Estimates, from a fitted model

The room-temperature ML-estimated photoelectric work function in Gd0.3Y0.7B6.2 is 3.67 electron-volts. The room-temperature ML-estimated band gap in Al0.95Ga0.05NaTe2 is 2.13 eV.